Machine-learning estimates, not calculations

zinc-blende GaAs, Si occupying one As site as a nearest neighbour of substitutional Se on the As site | ML-estimated HSE06 | binding energy (positive if they attract) (between neutral defects): 1.63 eV
α-Ge, complex of interstitial oxygen and interstitial oxygen | ML-HSE06 | association energy for O_i(0) + O_i(0) → O_i–O_i(0): 0.6 eV
diamond cubic Si (space group Fd-3m), interstitial Na next to interstitial vanadium (V, which isn't a vacancy) | surrogate HSE06 | complex binding energy (> 0 is attractive) for Na_i^1+ + vanadium_i^0 + e⁻ -> (Na_i–vanadium_i)^0: 0.57 eV
rhombohedral LaAlO3, complex of a gallium atom occupying an aluminum site and zinc on the aluminum site | ML-predicted HSE06 | binding energy (positive if they attract) (Ga_Al(0) + Zn_Al(0) → Ga_Al–Zn_Al(0)): 0.06 eV